Predictions of a model fitted to DFT for real and hypothetical materials (not first-principles results):

ML-DFT-HSE06 run on Cu2InAlSe4 (I-42m), In vacancy (remark: further charges may be stable) finished: (−1/0) CTL above the VBM = 0.21 eV